These calculated values have been blurred a little, so none is exact

| Compound | Case | Theory | Remark | Association energy ((Mg_Hf–Sc_Hf)^{0} formed from Mg_Hf^{1+} + Sc_Hf^{1-}, energy released on pairing) [eV] |
|---|---|---|---|---|
| monoclinic HfO2 | Sc at the Hf position neighboring Mg at the Hf position | approximate HSE06 | the host may rearrange around Mg_Hf(+1) | 0.93 |